# Properties predicted by machine learning for known or invented materials (not calculations)

With ML-HSE06, we obtain for Cs2Na2IrO4 [C2/m, No. 12] an estimated direct band gap of 2.2 eV.

With ML-r2SCAN, we obtain for Ca2AuF6 [Cmce, No. 64] an estimated direct band gap of 1.5 eV.

Calculations on BaV3Sn2Cl6O3 [Pm, No. 6] with ML-GW (G0W0 from HSE06) yield an estimated direct band gap of 2.5 eV.

Calculations on Ag2As2OF10 [P2/c, No. 13] with ML-HSE06 yield an estimated direct band gap of 4.0 eV.

With ML-GW (G0W0 from r2SCAN), we obtain for La2GaRhO6 [P21/c, No. 14] an estimated direct band gap of 2.9 eV.

Calculations on ThMg3CrN2O11 [P212121, No. 19] with ML-r2SCAN+U yield an estimated direct band gap of 2.6 eV.

With ML-HSE06, we obtain for Ag2HgTeI2 [Cmc21, No. 36] an estimated direct band gap of 2.2 eV.

With ML-HSE06, we obtain for NaMgSnRu3O11 [P42nm, No. 102] an estimated direct band gap of 1.4 eV.

Calculations on PbTeS3 [Pnma, No. 62] with ML-r2SCANh yield an estimated direct band gap of 2.1 eV.

Calculations on Cs3VSe4 [Pnma, No. 62] with ML-HSE06 yield an estimated direct band gap of 2.3 eV.

With ML-r2SCAN+rVV10, we obtain for AgIn2AsTe2 [I-4m2, No. 119] an estimated direct band gap of 0.1 eV.

With ML-HSE06, we obtain for C8H4F4V2O4 [C2/c, No. 15] an estimated direct band gap of 3.5 eV.